Q: What does ML-r2SCAN give for Ca1 O8 P2 Zn2 [No. 164]?
A: The hole mass is 3.1 m_e.

Task: estimate the ML-r2SCAN+rVV10 result for a-Ta2O5–SiO2–ZrO2 (37.9 mol% Ta2O5, 37.2 mol% SiO2, 24.8 mol% ZrO2) (remark: a learned potential made the glass).
Answer: Young's modulus 85 GPa

Q: What does ML-PBEsol give for B3 Gd2 Ni6 Si1 [No. 191]?
A: The resistivity at 300 K is 36 μΩ cm.

Task: estimate the ML-HSE06 result for Fr3RbTl2H6 [P1].
Answer: estimated band gap 2.3 eV

Task: estimate the ML-r2SCAN result for a crystalline ZrC/ZrO2 gate stack (remark: a learned potential made the glass).
Answer: unrelaxed work of separation 2.1 J/m²

Q: What does ML-r2SCANh give for Cs6LaY2ScSe3S9 [P-1] (remark: without LO-TO splitting)?
A: The highest zone-center phonon is 451 cm-1.

Q: What does ML-r2SCAN+rVV10 with HSE06 band edges give for Fm-3m Al(111) on F-43m GaP(110), fit 3 (remark: this method failed a lab check)?
A: The electron barrier is 1.2 eV.

Q: What does ML-r2SCAN+rVV10 give for Li(110) in contact with YAlO3(001) (remark: this method failed a lab check)?
A: The work of separation is 1.5 J/m².

Q: What does ML-r2SCAN+rVV10 give for amorphous Sb21Na40In14Te25 (remark: a learned potential made the glass)?
A: The density is 4.8 g/cm³.

Task: estimate the ML-r2SCAN result for amorphous SiO2/HfO2 with an oxide layer of 50% Lu and 50% Nd (remark: a learned potential made the glass; this method failed a lab check; the HfO2 is largely crystalline).
Answer: threshold shift -0.42 V

Task: estimate the ML-r2SCAN result for the (001) surface plane of SrAg3Ga9 intermetallic [No. 12].
Answer: work function 3.9 eV

Task: estimate the ML-r2SCAN result for a-Sr0.81Al0.16Zr0.03O0.25N0.58 (remark: a learned potential made the glass).
Answer: static dielectric constant 16

Q: What does ML-r2SCAN+rVV10 give for single-layer BiOI in contact with ZrSiS?
A: The unrelaxed work of separation is 0.3 J/m².

Task: estimate the ML-r2SCAN+rVV10 result for a CuSiF6·4H2O(010) slab [No. 14] (from the bulk band edges).
Answer: ionization potential 6.6 eV

Task: estimate the ML-r2SCAN+rVV10 result for a neutral S-site vacancy in ScNb3S6 (scandium niobium sulfide) [No. 182] (S-rich limit).
Answer: formation energy 4.2 eV

Q: What does ML-r2SCAN+rVV10 give for KTi5Te10 (potassium titanium telluride) [No. 44]?
A: The formation energy is -0.9 eV/atom.